Estimated by a model fitted to DFT

| Formula | Theory | Work of separation [J/m²] |
|---|---|---|
| YZn(111) [Pm3̄m]/TaRu(110) [P4/mmm] interface | ML-predicted r2SCAN+rVV10 | 3.4 |